Machine-learning estimates for known or invented materials.

Compound  Space group  Theory  Optical dielectric constant
Bi6Te3Se4S2  R-3m  ML-r2SCAN and r2SCAN+rVV10  17.4
Sr2TeF2  I4/mmm  ML-r2SCAN and r2SCAN+rVV10  4.14
Mn4Sn6Mo9W6O40  P-1  ML-r2SCAN+U and HSE06  6.00
K4Cu2TiSnO8  P-1  ML-HSE06, on the structure from r2SCAN+U  3.44